Approximate values: calculated results with some random noise added.

Result for Al substituting for Si in plane 4 (site 4, 4 Si neighbors) at the a-Ti₀.₅₀Si₀.₅₀/Si interface, sample 9, approximate r2SCAN (VASP, relaxed) level, change in electron barrier height (ΔΦB,n): about 0.59 eV.
The approximate r2SCAN+rVV10 with HSE06 band edges data give the p-type Schottky barrier for Sr₃Ti₂O₇ (001) contacted by Rh (100) (remark: this method failed a lab check: a barrier's change between two metals on one substrate) as about 2.67 eV.
The approximate HSE06 + spin-orbit coupling data give the ΔEv (In₀.₆₈₇₅Ga₀.₃₁₂₅As₀.₁₂₅Sb₀.₈₇₅ relative to InAs₀.₄₃₇₅Sb₀.₅₆₂₅) for In0.6875Ga0.3125As0.125Sb0.875/InAs0.4375Sb0.5625 on In0.375Al0.625Sb(001) (remark: a layer has next to no gap) as about 0.29 eV.
As for P21/m MoTe2(001) on R-3m B6As(01-12) (remark: this method failed a lab check: a barrier's change between two metals on one substrate), the n-type Schottky barrier with approximate r2SCAN+rVV10 with HSE06 band edges comes out at 1.14 eV.
Next is H in an interstitial position next to F at the O position in zinc(II) oxide (ZnO) (remark: F_O–H_i(+2) is lower with its parts further apart), where approximate HSE06 puts the association energy for Fermi energy at the valence band edge (positive if bound) at about -0.50 eV.
For a B vacancy next to O at the N position in boron nitride (BN) (F4̄3m, no. 216), we find the approximate HSE06 (-1/0) thermodynamic transition level below the conduction band edge to be 3.5 eV.
